These calculated values have been blurred a little, so none is exact

compound & symmetry & system & functional & remark & result \\
\hline
CuAu-I ordered In0.5Ga0.5As & - & vacancy-tin pair (VGa–SnIn), ordered alloy structure & approximate HSE06 & Sn_In–v_Ga can rearrange into a lower defect; v_Ga can rearrange into a lower defect & binding energy for neutral defects (isolated defects minus complex) 1.36 eV \\
aluminum nitride (AlN) & - & nitrogen-hafnium pair (N_i–Hf_Al) & approximate HSE06 & - & binding energy for Hf_Al^{+1} + N_i^{-1} -> (Hf_Al–N_i)^{0} (isolated defects minus complex) 1.41 eV \\
HfZrO4 & Pc & Ta on Hf's site next to a vacancy of O, an ordered alloy & approximate HSE06 & - & binding energy for Ta_Hf^{-1} + V_O^{0} -> (Ta_Hf–V_O)^{-1} (isolated defects minus complex) 0.55 eV \\
baddeleyite (zirconium dioxide) & - & titanium-magnesium pair (TiZr–MgZr) & approximate HSE06 & the host may rearrange around Mg_Zr–Ti_Zr(+2); the host may rearrange around Mg_Zr(+1) & binding energy for Mg_Zr^{+1} + Ti_Zr^{+1} -> (Mg_Zr–Ti_Zr)^{+2} (isolated defects minus complex) -0.43 eV \\
Si3N4 & P63/m & Al migration by the interstitial mechanism, β-phase, charge +3 & approximate r²SCAN & - & E_mig along [0 0 1] 0.01 eV \\
theta-aluminum oxide & #12 & hydrogen-nitrogen pair (H_i–N_O) & approximate HSE06 & - & trap level E_t − E_v (+2/0) 1.05 eV \\
4H-silicon carbide & - & complex of interstitial hydrogen and a vanadium-on-silicon substitution & approximate HSE06 & - & binding energy for E_F at the CBM (isolated defects minus complex) 0.62 eV \\
wurtzite GaN & P63mc & Fe on Ga's site next to interstitial Li & approximate HSE06 & - & trap level E_t − E_v (+1/0) 1.69 eV \\
alpha-quartz germania & - & hydrogen-vacancy pair (H_i–V_Ge) & approximate HSE06 & v_Ge–H_i can rearrange into a lower defect; v_Ge can rearrange into a lower defect & binding energy for V_Ge^{-1} + H_i^{+1} -> (V_Ge–H_i)^{0} (isolated defects minus complex) 2.99 eV \\
zinc-blende GaAs & F-43m & Ga on As's site next to S on As's site & approximate HSE06 & - & binding energy for Ga_As^{-1} + S_As^{+1} -> (Ga_As–S_As)^{0} (isolated defects minus complex) 0.56 eV \\
silicon (Si) & - & zinc-sulfur pair (ZnSi–SSi) & approximate HSE06 & - & binding energy for S_Si^{+1} + Zn_Si^{-1} -> (S_Si–Zn_Si)^{0} (isolated defects minus complex) 2.48 eV \\
hexagonal boron nitride & - & magnesium-aluminum pair (MgB–AlB) & approximate HSE06 & Al_B–Mg_B(0) has rearranged away from the named sites; Al_B–Mg_B(-1) is lower with its parts further apart & trap level E_t − E_v (0/-1) 1.97 eV \\
hexagonal lanthana & #164 & oxygen self-interstitial (O_i) & approximate HSE06 & - & trap depth E_c − E_t (0/-2) 2.82 eV \\
m-hafnia & - & copper-calcium pair (Cu_i–Ca_Hf) & approximate HSE06 & - & trap level E_t − E_v (+2/+1) 0.33 eV \\
α-quartz silicon dioxide & - & sulfur-on-oxygen substitution (SO) & approximate HSE06 & - & trap level E_t − E_v (+1/0) 1.7 eV \\
indium(III) phosphide (InP) & - & migration of the hafnium interstitial, q=+4 & approximate r²SCAN & - & energy barrier for three-dimensional migration 1.95 eV \\